# Output of a DFT surrogate for possibly hypothetical materials (not first-principles results)

Task: estimate the ML-r²SCAN+rVV10 result for RhNaRb2Cl6 (P-3m1, No. 164).
Answer: predicted E_g 2.07 eV

Task: estimate the ML-DFT (r2SCAN) result for LaRu2 deposited on 4H-SiC(0001).
Answer: interface energy per unit area 0.72 J/m2

Task: estimate the ML-r²SCAN with HSE06 band edges result for lithium incorporated on the sodium sublattice (Li_Na) in NaRb3Te2 (Ibam, No. 72) (remark: further charges may be stable).
Answer: acceptor ionization energy (0/1−) 2.70 eV

Task: estimate the ML-r²SCAN+rVV10 result for one sulfur and one selenium atom with their lattice sites swapped in Pt2La6Se3S (C2/m, No. 12) (charge: 0).
Answer: formation energy of a close antisite pair 0.03 eV

Q: What does ML-DFT (r2SCAN) give for a (0 1 3)-oriented AuMg3BaTe2 surface (P21/m, No. 11)?
A: The surface energy is 0.45 J/m2.

Q: What does ML-DFT (r2SCAN) give for a (0 1 1)-oriented CuSi surface (Pnma, No. 62)?
A: The E_ads(H) from r2SCAN is -0.51 eV.

Q: What does ML-r²SCAN+rVV10 give for AsS5Cl (P1, No. 1)?
A: The formation energy per atom is -0.15 eV per atom.

Task: estimate the ML-r²SCAN with hybrid band edges result for amorphous Si0.8Ba0.2O1.8 on SiGe (remark: a learned potential made the glass; this method failed a lab check).
Answer: electron tunneling barrier 2.88 eV